Estimates, from a fitted model

Columns: ML-estimated average volume per atom [Å³ per atom]; ML-estimated polycrystalline bulk modulus [GPa]; ML-estimated hardness [GPa]; ML-estimated Young's modulus [gigapascals]
K9Sm8GaSe18 is 30, 36.3, 1.58, 52
Ba6Na2Ta2P2O17 is 14.7, 90, 6.7, 122
WCd16 (Cmcm) is 21, 58, 1.23, 63
K3Sr3Al2InSb6 is 34, 29.3, 2.30, 38.6
SrNaSiHO4 is 12.1, 70, 4.01, 93
BrC4InN2S2 (Pnma) is 22, 9.9, 1.41, 14.2
NaNb3S8 is 20, 49.3, 3.13, 61
K6Na3AlP4 is 29, 24.0, 1.72, 27.2
Y12I17O6 (C2/c) is 30, 28.5, 2.32, 39.1
PI3F6 is 23, 10.4, 1.32, 13.7
HPO2 is 12.7, 14.1, 2.16, 22.6
K2NiH6C4N4O3 is 12.9, 19.7, 2.14, 26.0
Zr0.99Se0.01 is 23, 94, 1.44, 100
PrSBr (P4/nmm) is 27, 47.1, 1.75, 56
Ca10Al2ClF25 is 13.3, 78, 2.31, 87
GdH7CS2BrO8 is 11.6, 31.6, 1.59, 35.2
H5Cl0.8I0.2O6 is 10.2, 15.8, 0.486, 20.3
KNbMoO6 is 15.1, 57, 3.98, 76
Eu3Bi2Rh6Br3O15 is 14.5, 102, 5.7, 106
AgAsO16F6 is 14.0, 13.0, 1.68, 17.7
Ba2NaBi5P2O15 is 15.6, 61, 3.58, 76
Ta3Cd3N is 16.9, 162, 5.01, 194
C4S0.95Cr0.05O2 is 15.7, 9.9, 2.52, 13.9
Ca4As2Te is 27, 45.3, 2.75, 71